Approximate values from a learned model for possibly hypothetical materials (not simulated directly):

When FeIr3 (Pm-3m) is calculated with ML-r²SCAN, the average linear thermal expansion coefficient at room temperature is 8 ppm/°C.
We ran ML-r²SCAN on NbSn3 (Pbam) and found that its average linear thermal expansion coefficient at room temperature is 10 ppm/°C.
We ran ML-r2SCAN, quasi-harmonic to first order on Zr2Zn3FePd8 (Pmmm) and found that its direction-averaged linear expansion coefficient αL(300 K) computed with the r2SCAN functional is 12 ppm/°C.
When Pb5Sb3O12F (P63/m) is calculated with ML-r2SCAN, quasi-harmonic to first order, the direction-averaged linear expansion coefficient αL(300 K) computed with the r2SCAN functional is 12 ppm/°C.